Compound, Method, Remark, W_sep [J m⁻²]
interface between Ca(111) and BiOCl(001), ML-r2SCAN+rVV10, this method failed a lab check, 1.20
NiAl(110) on MoB2(01−12) (rhombohedral MoB2 structure), ML-r2SCAN+rVV10, this method failed a lab check, 3.17
Mg(0001) on SrF2(111) (fluorite structure), ML-r2SCAN+rVV10, this method failed a lab check, 0.35
interface between Pd(001) and N-terminated tungsten carbide-structured TaN(10−12), ML-r2SCAN+rVV10, this method failed a lab check, 2.46
Pd(001) on PdSi(111) (MnP structure), ML-r2SCAN+rVV10, this method failed a lab check, 4.01
Nb(110) on Nb2O5(111) (B-type pentoxide structure), ML-r2SCAN+rVV10, this method failed a lab check, 2.68
interface between Pb(111) and HfSi(210), ML-r2SCAN+rVV10, this method failed a lab check, 1.34
interface between CuAu(101) and C54-structured TiSi₂(001), ML-r2SCAN+rVV10, this method failed a lab check, 2.77
interface between NiAl(110) and KCl(001), ML-r2SCAN+rVV10, this method failed a lab check, 0.26
interface between La(111) and CaF₂(111), ML-r2SCAN+rVV10, this method failed a lab check, 0.61
Mg(0001) on MoN(0001) (δ-MoN structure), ML-r2SCAN+rVV10, this method failed a lab check, 3.02
Al3Sc(111) on Li3PO4(010) (lithiophosphate structure), ML-r2SCAN+rVV10, this method failed a lab check, 0.52